| compound | method | remark | energy of formation [eV atom⁻¹] |
|---|---|---|---|
| a-Zr-Hf-Nb-O (cation ratio Zr:Hf:Nb = 53:30:17) | ML-r2SCAN+rVV10 | a learned potential made the glass | -3.5 |
| a-Zn-Sn-Si-O (cation ratio Zn:Sn:Si = 46:30:24) | ML-r2SCAN+rVV10 | a learned potential made the glass | -2.0 |
| a-Si-Y-Hf-O (cation ratio Si:Y:Hf = 63:26:11) | ML-r2SCAN+rVV10 | a learned potential made the glass | -3.3 |
| a-La-Zr-Hf-O (cation ratio La:Zr:Hf = 60:27:13) | ML-r2SCAN+rVV10 | a learned potential made the glass | -3.7 |
| a-Te-Ge-Se (23 at.% Ge and 7 at.% Se, balance Te) | ML-r2SCAN+rVV10 | a learned potential made the glass | 0.1 |
| a-(B0.94Y0.06)2O3 | ML-r2SCAN+rVV10 | a learned potential made the glass | -2.7 |
| a-Zn-Si-W-Ge-O (cation ratio Zn:Si:W:Ge = 46:32:16:6) | ML-r2SCAN+rVV10 | a learned potential made the glass | -2.2 |
| a-Ge-Si-S (37 at.% Si and 20 at.% S, balance Ge) | ML-r2SCAN+rVV10 | a learned potential made the glass | 0.0 |